compound; functional; remark; work of interfacial separation per unit area [J/m²]
Ce(111) deposited on La-terminated La2SiO5(010); ML-r2SCAN+rVV10; this method failed a lab check; 1.35
Sc(0001) on Mo2N(001) (anti-anatase structure); ML-r2SCAN+rVV10; this method failed a lab check; 3.93
Sb(0001) deposited on LiF(110); ML-r2SCAN+rVV10; this method failed a lab check; 0.23
Pd(111) deposited on CaTiO3(100); ML-r2SCAN+rVV10; this method failed a lab check; 1.09